Surrogate-model predictions

Fm-3m Pb(110) on P2/c YTaO4(001) by ML-predicted r2SCAN+rVV10 (remark: this method failed a lab check: work of separation) => work of separation 0.43 J/m²
tetragonal YSi<sub>2</sub> (101)/orthorhombic CaAg (010) junction by ML-predicted r2SCAN+rVV10 => work of separation 1.46 J/m²